Predictions of a model fitted to DFT for materials that may not exist:

At the ML-HSE06 level, huangite CaAl6(SO4)4(OH)12 shows an estimated band gap of 7.79 eV.

According to ML-r2SCAN, Ti4NbTe8 [#12] has a ΔEf of -0.78 eV per atom.